Predictions of a model fitted to DFT (not simulated directly).

ML-HSE run on melt-quenched amorphous Si0.09As0.19Te0.36Se0.36 (remark: a learned potential made the glass) finished: estimated bandgap energy with band tails omitted = 1.77 eV
ML-r²SCAN+rVV10 run on AlSn2GeTe4Pb4S4 [P-1] finished: bulk elastic modulus = 31.9 GPa
ML-r²SCAN+rVV10 run on Ag2MgGeS4 [I-4] finished: effective mass of electrons = 0.241 m_0
ML-r²SCAN+rVV10 run on Be8In3Sb12W [P1] finished: G = 30.6 GPa
ML-r²SCAN+rVV10 run on melt-quenched amorphous silicon-nitrogen (70 at.% Si and 30 at.% N, 2.130 g/cc) (remark: a learned potential made the glass) finished: Young modulus = 112 GPa
ML-HSE06 with spin-orbit coupling where it matters, averaged at 300 K, over all directions run on K4Se4Sn [Pnma] finished: avg. mh* at the HSE06 level = 3.03 m_0
ML-r²SCAN with HSE06 band edges run on CdO3Sr2 [P-3m1], O monovacancy (remark: further charges may be stable) finished: (1+/0) thermodynamic transition level above the valence band edge = 2.82 eV
ML-r²SCAN run on YRh on Ge(001) finished: γ_int = -0.16 J m-2